formula & symmetry & case & functional & result \\
\hline
monoclinic La2Cl5 & P2_1/m, no. 11 & at 300 K & ML-r2SCAN+rVV10 & κL (isotopically pure) 2.45 W/m·K \\
rhombohedral Cs2Ce6VBr18 & R-3, no. 148 & at 300 K & ML-r2SCAN+U & κL (isotopically pure) 0.51 W/m·K \\
Cs8ZnSi2Sb6 & Pc & temperature: 300 & ML-r²SCAN & directionally averaged lattice thermal conductivity κl at 300 K for a monoisotopic composition (Peierls–Boltzmann equation, r2SCAN) 0.240 W/m·K \\
triclinic CaMg3Be7Si8Bi2P16 & P-1, no. 2 & at 300 K & ML-r2SCAN+rVV10 & κL (isotopically pure) 5.3 W/m·K \\
trigonal LiSb3O8 & P-3, no. 147 & at 300 K & ML-r²SCAN & κL (isotopically pure) 8.9 W/m·K \\
rhombohedral PtSnS4 & R-3m, no. 166 & temperature: 300 & ML-r2SCAN+rVV10 & directionally averaged lattice thermal conductivity κl at 300 K for a monoisotopic composition (Peierls–Boltzmann equation, r2SCAN) 35 W/m·K \\
orthorhombic BaSrCeHfN4 & Pna2_1, no. 33 & - & ML-r²SCAN & directionally averaged lattice thermal conductivity κl at 300 K for a monoisotopic composition (Peierls–Boltzmann equation, r2SCAN) 3.22 W/m·K \\
orthorhombic SrCaSc4O8 & Imm2, no. 44 & at 300 K & ML-r²SCAN & κL (isotopically pure) 4.3 W/m·K \\